crystal	space group	system	method	result
W₃Mo₉ZrSe₁₀O₁₈	P1̄, No. 2	T = 300 K	ML-r2SCAN+rVV10	isotopically pure lattice thermal conductivity 28 W/(m K)
AgAsS2	R-3	at 300 K	ML-r2SCAN+rVV10	isotopically pure lattice thermal conductivity 0.7 W/(m K)
In₂Cd₃Se₆	R3, No. 146	T = 300 K	ML-r2SCAN+rVV10	isotopically pure lattice thermal conductivity 2.1 W/(m K)
Hf3Mg7Ga6Sb2N18	Pmn21	temperature: 300	ML-r2SCAN+rVV10	mean lattice thermal conductivity with one isotope of each element at 300 K by the Boltzmann equation in r2SCAN 38 W/(m K)
AlTaSc₄Mg₄O₁₄	Cmmm, No. 65	T = 300 K	ML-r2SCAN meta-GGA	isotopically pure lattice thermal conductivity 10 W/(m K)
Be5Te3S2	I-4m2	-	ML-r2SCAN+rVV10	mean lattice thermal conductivity with one isotope of each element at 300 K by the Boltzmann equation in r2SCAN 44 W/(m K)
Cu₂PbBaF₈	I422, No. 97	T = 300 K	ML-r2SCAN+U	isotopically pure lattice thermal conductivity 1.0 W/(m K)
Mg2GeTe4	Pnma	-	ML-r2SCAN meta-GGA	mean lattice thermal conductivity with one isotope of each element at 300 K by the Boltzmann equation in r2SCAN 1.6 W/(m K)
PbMgO2	Ima2	-	ML-r2SCAN meta-GGA	mean lattice thermal conductivity with one isotope of each element at 300 K by the Boltzmann equation in r2SCAN 2.9 W/(m K)
CrLu₃O₆	R3̄, No. 148	T = 300 K	ML-r2SCAN+U	isotopically pure lattice thermal conductivity 14 W/(m K)
Bi2CoSnO6	P21/c	at 300 K	ML-r2SCAN meta-GGA	isotopically pure lattice thermal conductivity 1.9 W/(m K)
CsBa2LiGa2Se6	P-3m1	temperature: 300	ML-r2SCAN+rVV10	mean lattice thermal conductivity with one isotope of each element at 300 K by the Boltzmann equation in r2SCAN 0.8 W/(m K)